BiLuO₃/LaGa₀.₅Sc₀.₅O₃ heterojunction on La₀.₅Bi₀.₅ScO₃(001)
functional: an ML model of a dielectric-dependent hybrid+SOC
remark: this method failed a lab check
electron barrier from the first layer into the second: 1.8 eV

Pb(100)/ML GeS contact
functional: ML-r2SCAN+rVV10 with HSE06 band edges
remark: this method failed a lab check
electron barrier: 0.9 eV

LiZn₅N₄ in P4̄2m, neutral Zn monovacancy, Zn-rich limit
functional: ML-r2SCAN
formation energy: 1.7 eV

Ag₄Ni₃O₈ in C2/m, (201̄) facet
functional: ML-RPBE
adsorption energy of CH3 by RPBE: 0.0 eV